Machine-learned estimates follow: all values approximate what the named method would give, and none is a calculation or measurement. Some random noise has been added.

The short answer is that the ML-predicted HSE06 pairing energy for neutral pair from neutral constituents (> 0 is attractive) for B incorporated on the Si sublattice adjacent to Li incorporated on the Zr sublattice in ZrSiO4 (I41/amd, no. 141) is 1.4 eV.
The table lists the ML-predicted HSE06 binding energy (drop in energy from two distant neutral defects to one neutral pair) for one F atom in place of a host S atom immediately neighbouring an extra Cl atom on the monolayer in monolayer MoS2 as about 1.7 eV.
The binding energy (energy released when two neutral defects form a neutral pair) for the Te_S substitutional defect and N at a site normally held by S side by side in monolayer MoS2, according to ML-predicted HSE06, is about 1.5 eV.
For the binding energy (positive if they attract) (between neutral defects) for the Be–Li complex (Be_Ti–Li_i) in rutile TiO2, the ML-predicted HSE06 value is about 3.5 eV.
What does ML-predicted HSE06 give for the binding energy (positive if they attract) (between neutral defects) of a Cr–Ti defect pair (Cr_i–Ti_Al) in θ-aluminum oxide? about 1.7 eV.
What does ML-predicted HSE06 give for the pair binding energy of Mg substituting for Mo paired with Pd occupying one Mo site at nearest-neighbour distance in monolayer MoSe2 (remark: all defects neutral)? 1.22 eV.
Modelling a pair made of interstitial palladium and oxygen-site bromine (Pdᵢ–Br(O)) in alpha-quartz silicon(IV) oxide with ML-predicted HSE06, one finds that the binding energy (positive if they attract) (between neutral defects) is 0.4 eV.
The ML-predicted HSE06 functional places the binding energy for neutral pair from neutral constituents (isolated defects minus complex) for a complex of a lithium interstitial defect and a sodium interstitial defect (Li_i–Na_i) in tetragonal strontium titanate at 1.14 eV.
For reference, the ML-predicted HSE06 complex binding energy (neutral pair from neutral constituents, energy released on pairing) for a selenium–bismuth defect pair (Se_O–Bi_Ti) in anatase (titanium dioxide) is about 0.74 eV.
For the Eb for neutral defects (> 0 is attractive) for a W–Mo defect pair (W_i–Mo_Ti) in rutile titanium dioxide (P42/mnm, tetragonal), the ML-predicted HSE06 value is 2.60 eV.
The table lists the ML-predicted HSE06 Eb (energy released on pairing) for neutral pair from neutral constituents for a vacancy of Zn next to Mg on Zn's site in wurtzite ZnO (P63mc) as 0.30 eV.
Our ML-predicted HSE06 estimate of the binding energy E<sub>b</sub> (neutral pair from neutral constituents, isolated defects minus complex) for a defect pair of a missing S atom and a Na atom occupying a Mo lattice site (V<sub>S</sub>–Na<sub>Mo</sub>) in 2H-MoS<sub>2</sub> (#194) is 2.6 eV.
System: a Fe atom occupying a Sn lattice site adjacent to Mo in an interstitial position in rutile stannic oxide; functional: ML-predicted HSE06; binding energy (neutral pair from neutral constituents, positive = bound): 5.0 eV.
Note that the ML-predicted HSE06 E_bind (isolated defects minus complex) for neutral pair from neutral constituents for Co on Ga's site next to interstitial Pt in β-Ga2O3 (C2/m) is 0.5 eV.
What does ML-predicted HSE06 give for the complex binding energy for neutral defects (positive means attraction) of the Zn_i–Mo_Zr complex in monoclinic ZrO2 (P21/c)? 3.2 eV.
According to ML-predicted HSE06, the binding energy (positive if they attract) (between neutral defects) for the complex formed by ruthenium replacing molybdenum and a manganese interstitial defect in 2H-MoS$_2$ (P6$_3$/mmc, No. 194) equals 1.6 eV.
